Task: estimate the ML-r2SCAN+rVV10 result for C2/c Cu6Sn5(100) on Fm-3m NaCl(110) (remark: this method failed a lab check).
Answer: W_sep 0.42 J m-2

Task: estimate the ML-r2SCAN+U result for Cr3B7O13N (P-43m, cubic) (remark: without LO-TO splitting).
Answer: highest-frequency Γ mode without LO–TO splitting 1236 1/cm

Task: estimate the ML-RPBE result for the FeRh3 (211) surface (Pm-3m, cubic).
Answer: adsorption energy of atomic sulfur at the GGA-RPBE level -2.03 eV

Task: estimate the ML-HSE06 + spin-orbit coupling result for InxAl1−xP (x = 0.9375)/InxAl1−xSb (x = 0.125) on a (001) In0.875Al0.125As substrate (remark: this method failed a lab check).
Answer: conduction band offset of In0.125Al0.875Sb with respect to In0.9375Al0.0625P 0.76 eV

Q: What does ML-r2SCAN+rVV10 give for glassy (B2O3)0.282(GeO2)0.507(Al2O3)0.127(ZnO)0.085 (remark: a learned potential made the glass)?
A: The Young's modulus of elasticity is 50.7 GPa.

Task: estimate the ML-r²SCAN result for the (111) surface of In3YO6 (Ia-3).
Answer: VBM depth below vacuum 6.16 eV

Task: estimate the ML-r²SCAN result for ordered In0.125Ga0.875P (Cm, monoclinic).
Answer: ε_elec from r2SCAN 9.4

Task: estimate the ML-r2SCAN with HSE06 band edges result for a ZrGa2/AlGaAs2 (001) stack (remark: this method failed a lab check).
Answer: n-SBH 0.79 eV

Q: What does ML-r²SCAN give for Pb5(AsS4)3Cl (P63/m)?
A: The E_f is -0.49 eV per atom.

Task: estimate the ML-HSE06+D3 result for Cd4Hg16Se5S15 (P2_1/c, monoclinic).
Answer: estimated electronic band gap 0.77 eV

Task: estimate the ML-r2SCAN, quasi-harmonic to first order result for C12H17NO3 (P-1).
Answer: r²SCAN orientation-averaged coefficient of linear thermal expansion at 300 K 24.0 ppm/K

Q: What does an ML model of a dielectric-dependent hybrid + spin-orbit coupling give for LaxY1−xScO3 (x = 0.5)/LaxBi1−xScO3 (x = 0.5) on a (001) K0.5Ag0.5NbO3 substrate (remark: this method failed a lab check)?
A: The conduction band offset of La0.5Bi0.5ScO3 with respect to La0.5Y0.5ScO3 is -1.63 eV.

Q: What does ML-r²SCAN give for Ni3Al2 (P1)?
A: The room-temperature resistivity is 21.9 uOhm cm.

Task: estimate the ML-r2SCAN+rVV10 result for the Cd4GeSe6 (110) surface (Cc, monoclinic).
Answer: specific surface energy 0.46 J m-2

Task: estimate the ML-r2SCAN on a learned potential's paths result for vacancy-mediated N self-diffusion in dicobalt nitride (Co2N) (Pnnm, orthorhombic) (path: the easiest).
Answer: migration energy ΔEm 1.36 eV

Q: What does ML-HSE06 give for Cs5Li3B12Cl18 (C2/m, monoclinic)?
A: The estimated electronic band gap is 4.81 eV.

Task: estimate the ML-r²SCAN result for a neutral N vacancy in NaNbN2 (P2/c) (N-rich).
Answer: formation energy 2.65 eV

Task: estimate the ML-r2SCAN+rVV10 result for amorphous Si57Bi34Hf9 oxide (remark: a learned potential made the glass).
Answer: Young's modulus of elasticity 60 GPa

Q: What does ML-r²SCAN give for a-SiO2/(Ho,V)Ox/a-HfO2 (Ho:V = 75:25 in the interlayer) (remark: a learned potential made the glass; this method failed a lab check; the HfO2 is largely crystalline)?
A: The threshold voltage shift ΔVth is -0.262 V.

Q: What does ML-r²SCAN give for Al3Ga/amorphous HfO2 (remark: a learned potential made the glass)?
A: The work of separation with slabs frozen at the interface geometry is 1.98 J m-2.

Q: What does an ML model of the study of a defect (r2SCAN, against HSE06's band edges) give for Br in an interstitial position (Br_i) in Sr2Sc2O5 (C2/m, monoclinic) (remark: further charges may be stable)?
A: The formation energy of the defect with the Fermi level at mid-gap, under growth conditions that favour it is 3.12 eV.

Q: What does ML-r²SCAN give for melt-quenched amorphous Mo46W43Si11 (remark: a learned potential made the glass)?
A: The volumetric mass density is 13.38 g/cc.

Q: What does ML-r²SCAN give for a neutral N-site vacancy (V_N) in ordered Hf0.5Ti1.5N (P-3m1, trigonal) (N-rich conditions)?
A: The formation energy is 4.27 eV.

Task: estimate the ML-r2SCAN+rVV10 with HSE06 band edges result for Ta (110)/HfGeO4 (112) (scheelite structure).
Answer: n-SBH 2.14 eV

Q: What does ML-r2SCAN with HSE06 band edges give for a Mg2La/SiGe (110) stack (remark: this method failed a lab check)?
A: The n-SBH is 0.63 eV.

Q: What does ML-r²SCAN give for melt-quenched amorphous Zr74Al12B14 (remark: a learned potential made the glass)?
A: The volumetric mass density is 5.98 g/cc.

Q: What does ML-r2SCAN+rVV10 with HSE06 band edges give for a P-for-Se substitution (P_Se) in Ag2CdGeSe3S (Cm, monoclinic) (remark: further charges may be stable)?
A: The (0/−) level relative to the valence band maximum is 0.61 eV.

Q: What does ML-r2SCAN+rVV10 give for C26H20B2F8N8Pd (P-1, triclinic)?
A: The estimated electronic band gap is 2.25 eV.

Q: What does ML-r²SCAN give for a pair of Ni_Pd and Pd_Ni antisite defects in Pd2NiAl (Fm-3m, cubic) (charge: 0)?
A: The energy cost of swapping two nearby atoms is 0.05 eV.

Task: estimate the ML-r2SCAN+rVV10 result for Ag (111)/Si-terminated La2SiO5 (010) (X1 oxyorthosilicate structure) (remark: this method failed a lab check).
Answer: W_sep 0.64 J m-2

Q: What does ML-r²SCAN give for Ti6GaSbC (P321, trigonal)?
A: The plasma energy ħω_p is 1.97 eV.

Q: What does ML-r2SCAN0 give for Ba2MnO4 (Pbam) (remark: without LO-TO splitting)?
A: The highest-frequency Γ mode without LO–TO splitting is 616 1/cm.